{"compound": "interface between TiSi2 and AlN(10-10)", "method": "ML-r2SCAN", "specific interface energy γ_i [J/m²]": 2.16}